# Output of a DFT surrogate for known or invented materials (not calculations)

The (10-11) surface of S (space group P3121) was studied in ML-r2SCAN+rVV10, where its surface energy equals 0.17 J/m2. Within ML-DFT-r2SCAN, the (001) surface of MgB7 (space group Cm) is found to have a surface energy of 2.51 J/m2.